Surrogate-model predictions

ML-predicted HSE06 run on aluminum nitride, defect pair of a Ga atom occupying a N lattice site and an Al vacancy (remark: shallow levels aren't counted) finished: (4+/3+) CTL above the VBM = 0.49 eV
ML-estimated HSE06 run on monoclinic HfO2 in P21/c, Ta on Hf's site next to interstitial Cu (remark: shallow levels aren't counted) finished: (3+/2+) CTL below the CBM = 3.6 eV
estimated HSE06 run on IGZO in P2/m, defect pair of an As atom occupying a Ga lattice site and a Ti atom occupying an In lattice site, modeled as an ordered alloy (remark: shallow levels aren't counted) finished: (3+/+) CTL above the VBM = 2.42 eV
surrogate r²SCAN run on α-quartz silicon dioxide in P3_221, interstitial Ag diffusion, q=+2 finished: migration barrier = 0.17 eV
ML-predicted HSE06 run on diamond cubic Si in Fd-3m, interstitial Fe next to interstitial H finished: binding energy of the complex (n-type limit, E_F = E_c, positive = bound) = 1.11 eV
ML-HSE06 run on zircon-type ZrSiO4, defect pair of interstitial Fe and interstitial Ni finished: binding energy of the complex ((Fe(i)–Ni(i))⁺ from Fe(i)⁺ + Ni(i)⁰, positive = bound) = 0.48 eV
estimated HSE06 run on tungstenite (tungsten disulphide) in P6_3/mmc, defect pair of a Mn atom occupying a W lattice site and a Si atom occupying a W lattice site finished: binding energy of the complex ((Mn(W)–Si(W))²⁻ from Mn(W)⁰ + Si(W)²⁻, positive = bound) = 0.02 eV
ML-predicted HSE06 run on 3C-silicon carbide, defect pair of an As atom occupying a Si lattice site and a Be atom occupying a Si lattice site (remark: shallow levels aren't counted) finished: (0/−) CTL above the VBM = 0.81 eV
ML-r²SCAN run on La2O3 in P-3m1, S migration by the interstitial mechanism, hexagonal, charge 0 finished: migration barrier = 0.91 eV
ML-predicted HSE06 run on Cu2O in Pn-3m, Mg on Cu's site next to P on O's site finished: binding energy of the complex ((Mg(Cu)–P(O))⁺ from Mg(Cu)⁺ + P(O)⁰, positive = bound) = 0.44 eV
surrogate HSE06 run on zinc(II) oxide, defect pair of a Ta atom occupying a Zn lattice site and a Zr atom occupying a Zn lattice site finished: binding energy of the complex (p-type limit, E_F = E_v, positive = bound) = -2.22 eV
estimated HSE06 run on germanium, Te–vacancy pair finished: binding energy of the complex ((Te(Ge)–V(Ge))⁻ from Te(Ge)²⁺ + V(Ge)³⁻, positive = bound) = 2.42 eV
estimated r²SCAN run on ZrO2 in P42/nmc, Ta migration by the interstitial mechanism, tetragonal, charge 0 finished: migration barrier = 1.78 eV
ML-HSE06 run on bixbyite yttria in Ia-3, interstitial Nb diffusion, q=+5 finished: migration barrier = 2.07 eV
surrogate HSE06 run on rutile stannic oxide, defect pair of a N atom occupying an O lattice site and interstitial Cr finished: binding energy of the complex ((N(O)–Cr(i))²⁺ from N(O)⁰ + Cr(i)²⁺, positive = bound) = 1.31 eV
estimated HSE06 run on beta-silicon nitride, defect pair of a Zr atom occupying a Si lattice site and interstitial O (remark: shallow levels aren't counted) finished: (0/2−) CTL above the VBM = 2.33 eV
ML-predicted HSE06 run on cadmium telluride, defect pair of a Br atom occupying a Te lattice site and interstitial Cu (remark: shallow levels aren't counted) finished: (2+/0) CTL above the VBM = 1.4 eV
ML-predicted r²SCAN run on θ-aluminum oxide in C2/m, interstitial Ta diffusion, q=+5 finished: migration barrier = 2.23 eV
ML-HSE06 run on ordered Hf0.5Zr0.5O2 in Pc, defect pair of an As atom occupying a Hf lattice site and a Zn atom occupying a Zr lattice site, modeled as an ordered alloy (remark: shallow levels aren't counted) finished: (−/3−) CTL above the VBM = 3.72 eV
ML-predicted HSE06 run on wurtzite GaN in P63mc, interstitial Ga next to interstitial N finished: binding energy of the complex (neutral pair from neutral constituents, positive = bound) = 3.03 eV
ML-HSE06 run on diamond-cubic carbon in Fd-3m, vacancy-mediated Nb diffusion on the C sublattice, q=-1 finished: migration barrier = 8.99 eV
ML-predicted HSE06 run on zinc-blende InP in F-43m, Re on In's site next to interstitial Cu finished: binding energy of the complex ((Re(In)–Cu(i))⁺ from Re(In)⁰ + Cu(i)⁺, positive = bound) = 0.29 eV
ML-predicted HSE06 run on h-boron nitride, defect pair of interstitial Cl and interstitial Cu (remark: shallow levels aren't counted) finished: (0/−) CTL above the VBM = 5.31 eV
ML-HSE06 run on aluminum arsenide, defect pair of interstitial Fe and interstitial Fe finished: binding energy of the complex (neutral pair from neutral constituents, positive = bound) = 0.35 eV